# Values estimated by a neural network for possibly hypothetical materials

Calculations on Hf2ZrSe6 (space group C2/m) with ML-r²SCAN and r²SCAN+rVV10 yield an optical permittivity ε_opt of 9.7.
Calculations on LiCa4LaMg2O8 (space group C2/m) with ML-r2SCAN yield a r2SCAN high-frequency relative permittivity of 3.64.